Estimates for ideal, clean interfaces

Within estimated r2SCAN+rVV10, the monoclinic Pt3Si(10-1)/hexagonal LaCu2(10-11) interface is found to have a work of separation (WoS) of 3.32 J m⁻².
the L12 HfIr3(100)/cubic Pd13Te3(100) interface was studied in estimated r2SCAN+rVV10, where its work of separation (WoS) equals 4.41 J m⁻².
the fcc Al(111)/monoclinic ZnAs2(100) interface was studied in estimated r2SCAN+rVV10 (remark: this method failed a lab check: work of separation), where its work of separation (WoS) equals 0.86 J m⁻².
Fm-3m Co2FeAl(100) on Fd-3m Co3O4(100) was studied in estimated r2SCAN+rVV10 (remark: this method failed a lab check: work of separation), where its work of separation (WoS) equals 3.35 J m⁻².
the α-AlAsO4(0001)/trigonal Ho2O2Se(0001) interface was studied in estimated r2SCAN+rVV10, where its work of separation (WoS) equals 1.51 J m⁻².
Within estimated r2SCAN+rVV10, the orthorhombic FeP2(101)/orthorhombic KNbO3(100) interface is found to have a work of separation (WoS) of 0.43 J m⁻².
Pmmn Cu3Sn(100) on Pm-3m TmTl(110) was studied in estimated r2SCAN+rVV10, where its work of separation (WoS) equals 2.09 J m⁻².
Within estimated r2SCAN+rVV10, the orthorhombic Ir2Si(100)/orthorhombic MoO3(100) interface (remark: this method failed a lab check: work of separation) is found to have a work of separation (WoS) of 1.46 J m⁻².
the hexagonal Pd2Si(0001)/tetragonal CuMnAs(100) interface was studied in estimated r2SCAN+rVV10, where its work of separation (WoS) equals 2.64 J m⁻².
Within estimated r2SCAN+rVV10, Fd-3m Ge(100) on P-3m1 MgAl2C2(0001) is found to have a work of separation (WoS) of 1.2 J m⁻².
TiN(001) on B-ended ScB2(0001) (aluminium diboride structure) was studied in estimated r2SCAN+rVV10 (remark: this method has passed no lab check, and failed one on pairs that react), where its interfacial cleavage energy equals 2.64 J m⁻².
the tetragonal Sn(100)/hexagonal Cd(0001) interface was studied in estimated r2SCAN+rVV10, where its work of separation (WoS) equals 0.91 J m⁻².
Fm-3m HfO2(111) on P4/nmm BaHCl(001) was studied in estimated r2SCAN+rVV10, where its work of separation (WoS) equals 0.57 J m⁻².
the rhombohedral RbTbSe2(10-14)/orthorhombic LiC(101) interface was studied in estimated r2SCAN+rVV10, where its work of separation (WoS) equals 0.36 J m⁻².
Within estimated r2SCAN+rVV10, the L10 NbIr(100)/fcc Al(100) interface is found to have a work of separation (WoS) of 5.11 J m⁻².
Within estimated r2SCAN+rVV10, the tetragonal TiSb2(101)/hexagonal PrBr3(11-20) interface (remark: this method failed a lab check: work of separation) is found to have a work of separation (WoS) of 0.38 J m⁻².
Within estimated r2SCAN+rVV10, the pyrite CoS2(100)/tetragonal MnAl(001) interface is found to have a work of separation (WoS) of 3.2 J m⁻².
the CrB-type TaB(001)/orthorhombic BiTi8O7(010) interface was studied in estimated r2SCAN+rVV10, where its work of separation (WoS) equals 2.86 J m⁻².
Within estimated r2SCAN+rVV10, the L12 VIr3(100)/tetragonal BaNb7O9(001) interface is found to have a work of separation (WoS) of 2.07 J m⁻².
Within estimated r2SCAN+rVV10, the β-WP2(010)/hexagonal TaSi2(10-10) interface is found to have a work of separation (WoS) of 2.9 J m⁻².
Within estimated r2SCAN+rVV10, the hexagonal Nb3Se4(10-10)/cubic BaSe(100) interface (remark: this method failed a lab check: work of separation) is found to have a work of separation (WoS) of 0.81 J m⁻².
Within estimated r2SCAN+rVV10, the cubic Mo3Si(111)/β-W(100) interface is found to have a work of separation (WoS) of 5.63 J m⁻².
Within estimated r2SCAN+rVV10, the cubic TiC(100)/pyrochlore La2Sn2O7(100) interface (remark: this method failed a lab check: work of separation) is found to have a work of separation (WoS) of 0.84 J m⁻².
Within estimated r2SCAN+rVV10, the trigonal NiTe2(0001)/hexagonal Ru7B3(0001) interface is found to have a work of separation (WoS) of 2.9 J m⁻².
Within estimated r2SCAN+rVV10, the tetragonal Hf3Si2(100)/cubic TaN(100) interface is found to have a work of separation (WoS) of 3.09 J m⁻².
Pm-3m ScPt(110) on R-3m TlBiS2(10-14) was studied in estimated r2SCAN+rVV10 (remark: this method failed a lab check: work of separation), where its work of separation (WoS) equals 1.97 J m⁻².
the orthorhombic BaAg2(112)/tetragonal CuGaS2(110) interface was studied in estimated r2SCAN+rVV10 (remark: this method failed a lab check: work of separation), where its work of separation (WoS) equals 1.34 J m⁻².
the β′-NbRu(101)/hexagonal La(0001) interface was studied in estimated r2SCAN+rVV10, where its work of separation (WoS) equals 3.09 J m⁻².
Within estimated r2SCAN+rVV10, the TiSi2(001) [Cmcm]/trigonal SrMg2Sb2(10-11) interface (remark: this method failed a lab check: work of separation) is found to have a work of separation (WoS) of 0.82 J m⁻².
the CsCl-type HoHg(100)/monoclinic CuAl(10-1) interface was studied in estimated r2SCAN+rVV10, where its work of separation (WoS) equals 2.98 J m⁻².
Within estimated r2SCAN+rVV10, the orthorhombic Nb2C(201)/trigonal PtSe2(0001) interface is found to have a work of separation (WoS) of 2.03 J m⁻².
the cubic PbSe(100)/orthorhombic Zn2SnO4(001) [spinel (100)] interface was studied in estimated r2SCAN+rVV10, where its work of separation (WoS) equals 1.15 J m⁻².